TiN(001)/K-terminated KMgF3(001) stack
functional: ML-r²SCAN+rVV10 with HSE06 band edges
Schottky barrier Φn: 3.04 eV

Ni(001) on LaInO3(001) (orthorhombic perovskite structure)
functional: ML-r²SCAN+rVV10 with HSE06 band edges
Schottky barrier Φn: 1.45 eV

CuZn(110)/LiNbO3(11−20) stack
functional: ML-r²SCAN+rVV10 with HSE06 band edges
Schottky barrier Φn: 0.75 eV

CuPd(110)/Y2O3(110) stack
functional: ML-r²SCAN+rVV10 with HSE06 band edges
Schottky barrier Φn: 2.82 eV

Ir(111)/AlPO4(10−12) stack
functional: ML-r²SCAN+rVV10 with HSE06 band edges
Schottky barrier Φn: 3.35 eV

Be(0001)/KCl(001) stack
functional: ML-r²SCAN+rVV10 with HSE06 band edges
Schottky barrier Φn: 4.44 eV

Pd(111)/MgF2(101) stack
functional: ML-r²SCAN+rVV10 with HSE06 band edges
Schottky barrier Φn: 3.94 eV

Ni(111) on HfGeO4(112) (scheelite structure)
functional: ML-r²SCAN+rVV10 with HSE06 band edges
Schottky barrier Φn: 2.89 eV

Os(0001)/CaF2(110) stack
functional: ML-r²SCAN+rVV10 with HSE06 band edges
Schottky barrier Φn: 4.57 eV

Pt(001)/TeO2(101) stack
functional: ML-r²SCAN+rVV10 with HSE06 band edges
Schottky barrier Φn: 2.09 eV

Au(001) on KCl(110) (rock salt structure)
functional: ML-r²SCAN+rVV10 with HSE06 band edges
Schottky barrier Φn: 3.36 eV

Ta(110)/quartz-structured GeO2(0001) stack
functional: ML-r²SCAN+rVV10 with HSE06 band edges
Schottky barrier Φn: 0.73 eV

Rh(001)/SrF2(110) stack
functional: ML-r²SCAN+rVV10 with HSE06 band edges
Schottky barrier Φn: 4.15 eV

Tl(0001)/CaO(001) stack
functional: ML-r²SCAN+rVV10 with HSE06 band edges
Schottky barrier Φn: 2.72 eV

Al(001)/LiNbO3(11−20) stack
functional: ML-r²SCAN+rVV10 with HSE06 band edges
Schottky barrier Φn: 0.53 eV

Ir(111)/ZnWO4(010) stack
functional: ML-r²SCAN+rVV10 with HSE06 band edges
Schottky barrier Φn: 0.87 eV